Rough figures, taken from calculations and perturbed at random.

With exchange and correlation described by approximate r²SCAN+rVV10 with HSE06 band edges, the VBO (PbTe relative to Bi2Te3) for the cubic PbTe(111)/rhombohedral Bi2Te3(0001) heterointerface is about 0.5 eV.
Based on approximate HSE06 hybrid DFT, the association energy for Fermi energy at mid-gap (positive = bound) for a defect pair of Al substituting for Si and F substituting for O in orthorhombic disilicon dinitride oxide (Si2N2O) (Cmc2_1) is estimated at 1.44 eV.
With exchange and correlation described by approximate r²SCAN+rVV10, the work per unit area to separate the interface into two free surfaces for I-42d CuAlTe2(001) on P-3m1 HfS2(0001) is 0.52 J/m^2.
For B for Ge in plane 1 (site 4, with 5 Ti, 1 Ge and 1 Si as neighbours) at a contact of amorphous Ti0.62(Si,Ge)0.38 on Si0.5Ge0.5, sample 4, the segregation energy E_seg from the bulk expected from approximate HSE06+SOC is -0.71 eV.
Here the segregation energy from bulk GaN for interstitial F at the In0.25Ga0.75N/GaN(0001) interface (2.85×10¹⁴ cm⁻²) is given by approximate r2SCAN meta-GGA as about -0.69 eV.
Within the approximate dielectric-dependent hybrid+SOC approximation, the VBO (CaSnO3 relative to YLuO3) for CaSnO3/YLuO3 on KTaO3(001) takes the value about -1.42 eV.
The approximate HSE06 hybrid DFT value of the association energy for Fermi energy at mid-gap (positive = bound) for F on O's site next to Y on Hf's site in HfSiO4 (I41/amd) is about 0.47 eV.
The short answer is that the approximate r²SCAN with hybrid band edges valence band offset (hole barrier) for the interface between amorphous Ti0.8Hf0.2O2 and 1L-WS2 (remark: a learned potential made the glass; this method failed its lab check) is about 2.51 eV.
Within the approximate r2SCAN meta-GGA approximation, the association energy for N_O⁰ + V_O²⁺ → (N_O–V_O)²⁺ (positive = bound) for a defect pair of N substituting for O and an O-site vacancy in rutile germanium dioxide (P4_2/mnm) takes the value about 0.50 eV.
The value we adopt for the approximate HSE06 hybrid DFT metastable charge-state transition level (+/0) under the CBM of a defect pair of Ga substituting for Al and Si substituting for Al in theta-alumina is about 0.70 eV.
For Ga on Zr's site next to a vacancy of O in monoclinic ZrO2 (P21/c), approximate PBE0 gives the charge-state transition level (2+/+) referenced to the VBM as 0.55 eV.
The approximate r2SCAN meta-GGA number for the site energy w.r.t. the main interface site (substitutional, bulk-like Si) of P in place of Ge or Si at the interface of Si0.5Ge0.5 on Si(110) (1.19×10¹⁴ per cm²) (remark: the alloy is an ordered stand-in) is about 0.0 eV.
[approximate r2SCAN meta-GGA] The change in the band-edge discontinuities (Ge side minus Si side) for Ge on (001) Si with Sn substitution for either Ge or Si at the interface (1.69×10¹⁴ cm⁻²) is about 0.00 eV.
Based on approximate r2SCAN meta-GGA, the energy at the substitutional site in the third Si atomic layer relative to the main interface site for N in place of Ge or Si at the interface of Si0.75Ge0.25 on Si(001) (1.69×10¹⁴ per cm²) (remark: another sort of site lies lower; the alloy is an ordered stand-in; a nearly equal site gives another shift) is estimated at 0.11 eV.
We report the approximate HSE06 (Ansatz, on a learned potential's structure, coarse mesh) segregation energy per defect for the Ru grain boundary on (10-14) with interstitial hole 1 occupied by O as -2.1 eV.
System: O_i at the Si0.5Ge0.5/Si(110) heterointerface (0.6×10¹⁴ cm⁻²) (remark: the alloy is an ordered stand-in); functional: approximate r2SCAN meta-GGA; band offset shift (Si0.5Ge0.5 − Si): 0.02 eV.
